Wherever a method is named below, the value is a machine-learned estimate of what it would give, not a calculation or measurement. Some random noise has been added.

The estimated hybrid DFT (HSE06) value of the pairing energy for neutral defects (> 0 is attractive) for Ba_{Si}–Zr_{i} in β-silicon nitride is 8.5 eV.
If you need the neutral binding energy (referenced to the two isolated neutral defects, positive if pairing is favoured) for a single vanadium atom replacing W in the first coordination shell of vanadium on the W sublattice in monolayer WSe$_{2}$, estimated hybrid DFT (HSE06) gives about 0.4 eV.
Q: What is the estimated hybrid DFT (HSE06) E_b (isolated defects minus complex) for neutral pair from neutral constituents for a vacancy of W next to interstitial Zn in 2H-WSe2 (P63/mmc)? A: 2.9 eV.
If you need the association energy for neutral pair from neutral constituents (> 0 is attractive) for the Cr–Si complex (CrSc–SiO) in C-type Sc2O3, estimated hybrid DFT (HSE06) gives 1.9 eV.
In the estimated hybrid DFT (HSE06) description of a scandium-on-yttrium substitution neighboring a strontium-on-yttrium substitution (ScY–SrY) in cubic yttrium sesquioxide (Ia-3, No. 206), the E_bind for neutral defects (energy released on pairing) is 0.6 eV.
This section concerns As_W–Hfᵢ in 2H-tungsten disulphide, whose binding energy E_b for neutral defects (positive = bound) in estimated hybrid DFT (HSE06) is 2.0 eV.
Within the estimated hybrid DFT (HSE06) approximation, the Eb for neutral pair from neutral constituents (isolated defects minus complex) for the P_La–W_i pair in rhombohedral perovskite AlLaO3 takes the value 5.04 eV.
Going by estimated hybrid DFT (HSE06), the pair stabilization energy (energy saved by combining two neutral defects into a neutral complex) for the first-neighbour pair formed by a single Cl atom replacing Se and Au occupying one Mo site in monolayer MoSe$_{2}$ should be 2.3 eV.
What does estimated hybrid DFT (HSE06) give for the Eb (neutral defects, positive if bound) of O incorporated on the N sublattice next to Pt incorporated on the Al sublattice in wurtzite aluminium nitride? 1.70 eV.
For a sulfur-on-carbon substitution complexed with a copper interstitial in 4H-carborundum, the binding energy Eb for neutral pair from neutral constituents (positive = bound) at the estimated hybrid DFT (HSE06) level of theory is about 0.4 eV.
Using estimated hybrid DFT (HSE06), we find that the E_b (neutral defects, positive means attraction) for Bi on Al's site next to Nb on Al's site in α-Al2O3 (R-3c) is about 1.7 eV.
Using estimated hybrid DFT (HSE06), we find that the E_bind (neutral defects, energy released on pairing) for the Br_O-Co_Sn complex in rutile tin(IV) oxide is 4.1 eV.
For the Br–F complex (Br_O–F_i) in monoclinic hafnium oxide, the association energy for neutral defects (> 0 is attractive) at the estimated hybrid DFT (HSE06) level of theory is about 3.8 eV.
